Output of a DFT surrogate

Compound  Symmetry  Theory  Estimated energy gap [eV]
Sr₂CaMgGe₄O₁₂  #2  ML-r2SCAN  3.90
Cs2KAuS2  P-3m1  ML-r2SCAN+rVV10  2.39
YZnGa₄PdPt  #58  ML-r2SCAN  0.00
Al₂Sn₇Te₁₀ (aluminum tin telluride)  #123  ML-r2SCAN+rVV10  0.00
RbSc₂InS₅ (rubidium scandium indium sulfide)  #12  ML-r2SCAN+rVV10  2.10
SrEuCu₂Se₂F₂  #4  ML-r2SCAN  0.36
Na4Nb11Sn18  P4/nmm  ML-r2SCAN+rVV10  0.00
Zn₉Cu₃Sn₈O₂₈ (zinc copper tin oxide)  #166  ML-r2SCAN+rVV10  0.59